Output of a DFT surrogate for possibly hypothetical materials

Crystal	Space group	System	Method	Total energy change on exchanging the positions of two nearby atoms [eV]
Ag2BeGeSe4	I-42m	Ag and Be on each other's sites, charge: 0	ML-r2SCAN+rVV10	0.19